Estimated by a model fitted to DFT

Formula; Space group; Case; Method; Remark; Result
GaN; -; Be dopant on a Ga site paired with an Y dopant on a Ga site; ML-estimated HSE06 hybrid DFT; shallow levels aren't counted; (0/1−) acceptor level below the conduction band 2.63 eV
zincblende Si0.5Ge0.5; -; Ag dopant on a Si site paired with interstitial H, an ordered alloy; ML-HSE06 hybrid DFT; shallow levels aren't counted; (1−/2−) double acceptor level below the conduction band 0.23 eV
cubic BAs; F-43m; Fe on B's site next to a vacancy of As; ML-predicted HSE06 hybrid DFT; shallow levels aren't counted; (1−/2−) double acceptor level below the conduction band 0.14 eV
rhombohedral LaAlO3; R-3c; Cu dopant on an Al site paired with an Y dopant on an Al site; ML-estimated HSE06 hybrid DFT; shallow levels aren't counted; (2+/1+) double donor level below the conduction band 5.11 eV
HfSiO4; I41/amd; Al on Hf's site next to Sn on Hf's site; ML-estimated HSE06 hybrid DFT; shallow levels aren't counted; (1−/3−) transition level below the conduction band 1.81 eV
cubic diamond (C); -; substitutional Sn paired with interstitial F; estimated HSE06 hybrid DFT; shallow levels aren't counted; (0/1−) acceptor level below the conduction band 4.3 eV
monoclinic HfO2; P21/c; Re dopant on a Hf site paired with a W dopant on a Hf site; ML-HSE06 hybrid DFT; shallow levels aren't counted; (1−/2−) double acceptor level below the conduction band 0.71 eV
monoclinic ZrO2; P21/c; Hf dopant on a Zr site paired with interstitial Mn; ML-estimated HSE06 hybrid DFT; shallow levels aren't counted; donor ionization energy (1+/0) 1.74 eV
ZnO; -; Mo dopant on a Zn site paired with interstitial Na; estimated HSE06 hybrid DFT; shallow levels aren't counted; (3+/2+) triple donor level below the conduction band 1.16 eV
beta-Si3N4; -; O dopant on a N site paired with a Re dopant on a Si site; ML-HSE06 hybrid DFT; shallow levels aren't counted; (3−/4−) transition level below the conduction band 0.22 eV
tetragonal ZrSiO4; I41/amd; Sn dopant on a Si site paired with a vacant Zr site; ML-estimated HSE06 hybrid DFT; shallow levels aren't counted; (0/2−) transition level below the conduction band 4.71 eV